Machine-learning estimates for materials that may not exist (not calculations):

Calculations on rhombohedral V3Ta4(11-20) surface (R-3m) with ML-DFT (r2SCAN) yield a work function of 4.69 eV.

With ML-DD-RSH-CAM, we obtain for Mg on Zn's site in Zn3InGaO6 (R3m) (remark: further charges may be stable) a transition level above valence band (0/-1) of 4.64 eV.